Machine-learning estimates, not calculations

rutile SnO2 [P42/mnm], Re on Sn's site next to interstitial Sn; estimated HSE06; binding energy (positive if they attract) (Re_Sn(+2) + Sn_i(+4) → Re_Sn–Sn_i(+6)): -2.63 eV
monoclinic ZrO2 [P21/c], Fe on Zr's site next to W on Zr's site; ML-HSE06; binding energy (positive if they attract) (between neutral defects): 2.84 eV
SiC [F-43m, no. 216], migration of the W_{C}–V_{C} pair, 3C, q = 0; ML-estimated HSE06; migration barrier: 5.26 eV
diamond cubic Si [Fd-3m], In on Si's site next to Zn on Si's site; surrogate HSE06; binding energy (positive if they attract) (In_Si(0) + Zn_Si(0) → In_Si–Zn_Si(0)): 1.47 eV